Surrogate-model predictions

Crystal, Theory, Remark, Work of separation (WoS) [J/m²]
cubic ZrOS (110) with a tetragonal HfH2 (112) overlayer, ML-r2SCAN+rVV10, this method failed a lab check: work of separation, 1.98
tetragonal Ta3B2 (100) with a CsCl-type TbZn (110) overlayer, ML-r2SCAN+rVV10, -, 3.47